Surrogate-model predictions

With estimated HSE06, we obtain for substitutional W on the Ga sublattice diffusing with a Ga vacancy in the 0 charge state in Ga2O3 (β-phase) a migration barrier of 3.26 eV.
Calculations on Pt_i [+3] in wurtzite ZnO with estimated HSE06 yield a migration barrier of 1.21 eV.
Calculations on Se atom at an interstitial site carrying total charge +2 in ZnS (zinc-blende) with ML-predicted r2SCAN yield a migration energy of 0.99 eV.
Calculations on vacancy-mediated As_O (V_O partner) carrying total charge +1 in α-Al2O3 with ML-estimated HSE06 yield an activation energy for migration of 2.98 eV.